Estimates, from a fitted model

# ML-estimated bulk modulus [GPa]; ML-estimated thermal conductivity k [W/(m K)]; ML-estimated atomic volume [Å³]; ML-estimated formation enthalpy [eV/atom]; ML-estimated highest optical mode frequency [meV]
MnGaO$_2$, 136 12.4 11.78 -2.02 75.0
Fe$_2$Si$_{0.935}$O$_{4.408}$F$_{1.3}$H$_{0.7}$, 111 4.37 10.69 -2.22 215
Cr$_{0.67}$Ru$_{0.33}$, 236 15.9 12.72 0.03 37.7
IrBa$_4$O$_6$, 93 1.62 17.22 -2.46 72.3
CrLaN$_3$, 165 7.5 12.12 -1.02 105
Zr$_6$S, 108 3.11 21.5 -0.57 43.6
Zn$_{1.5}$Sr$_{0.5}$PbO$_4$ [#227], 141 2.24 12.77 -1.65 78.4
Ga$_{0.8}$Fe$_{5.056}$Cr$_{1.264}$W$_{0.88}$, 205 6.6 12.11 -0.05 39.8
LaCo$_{0.2}$Ni$_{0.8}$AsO, 97 2.37 17.27 -1.98 56.1
Si$_{0.63}$Pt$_{0.37}$, 179 23.7 15.62 -0.46 51.7
RbNdH2S2O9, 42.4 1.15 13.21 -2.09 252
In$_6$Zn$_5$GeS$_{16}$, 51 2.17 22.3 -0.80 49.4
Cd5In4H6W3O23, 96 1.97 11.94 -1.70 214
Gd$_2$NaCl$_7$, 33.0 1.07 24.7 -2.51 32.8
Y$_{0.99}$La$_{0.01}$As$_{0.994}$P$_{0.006}$O$_4$, 142 9.8 13.01 -2.72 110
Gd$_3$SbO$_7$, 155 1.68 13.53 -3.24 95.7
Ir$_2$MoNi, 300 39.3 13.56 -0.22 28.7
CaEr2Al2O7, 187 2.99 10.81 -3.69 94.6
Si2Pt, 171 30.1 15.51 -0.44 49.3
Mo$_3$Ga$_2$C, 203 10.9 13.71 -0.15 76.8
Bi$_2$Hf$_4$LaNa$_3$O$_{14}$, 124 1.34 13.67 -2.89 92.5
Mn$_7$N$_3$, 143 9.2 10.50 -0.36 75.0
F2, 4.01 2.33 15.15 -0.22 137
Mo$_3$Sb$_{5.62}$Te$_{1.38}$, 111 3.85 22.5 -0.16 32.8